ML estimates (not first-principles results):

ML-HSE06 gives B on P's site in Sr2InGeP in P21/m (remark: further charges may be stable) a transition level ε(-1/0) measured down from the CBM of 0.16 eV.
ML-r2SCAN with HSE06 band edges gives Li on Ca's site in Ca2MgWO6 in P21/c (remark: further charges may be stable) a transition level ε(-1/0) measured down from the CBM of 3.66 eV.
ML-DD-RSH-CAM gives Re incorporated on the Ta sublattice in TaSrF7 in #11 (remark: further charges may be stable) a transition level ε(-1/0) measured down from the CBM of 3.47 eV.
ML-DD-RSH-CAM predicts that F vacancy in Ba3Al2F12 in Pnnm (remark: further charges may be stable) has a transition level ε(-1/0) measured down from the CBM of 1.69 eV.
ML-r2SCAN with HSE06 band edges predicts that Ni on Sb's site in Bi3SbO7 in P-1 (remark: further charges may be stable) has a transition level ε(-1/0) measured down from the CBM of 3.01 eV.
ML-r2SCAN with HSE06 band edges predicts that As incorporated on the S sublattice in SnMgAg2S4 in #82 (remark: further charges may be stable) has a transition level ε(-1/0) measured down from the CBM of 0.63 eV.
ML-r2SCAN+rVV10 with HSE06 band edges gives S on Cd's site in CdS in F-43m (remark: further charges may be stable) a transition level ε(-1/0) measured down from the CBM of 0.41 eV.
ML-r2SCAN+rVV10 with HSE06 band edges gives Au on Zn's site in Ag2ZnGeTe4 in I-4 (remark: further charges may be stable) a transition level ε(-1/0) measured down from the CBM of 0.75 eV.
ML-DD-RSH-CAM gives Al incorporated on the Ti sublattice in TiMgTeO6 in #149 (remark: further charges may be stable) a transition level ε(-1/0) measured down from the CBM of 3.43 eV.
ML-HSE06 gives Cl incorporated on the Se sublattice in Cu2AgPSe4 in #121 (remark: further charges may be stable) a transition level ε(-1/0) measured down from the CBM of 0.59 eV.
ML-HSE06 predicts that Mn incorporated on the Al sublattice in AlRbSiO4 in #33 (remark: further charges may be stable) has a transition level ε(-1/0) measured down from the CBM of 2.84 eV.
ML-r2SCAN with HSE06 band edges gives N incorporated on the O sublattice in SnCaSi2O7 in #5 (remark: further charges may be stable) a transition level ε(-1/0) measured down from the CBM of 2.97 eV.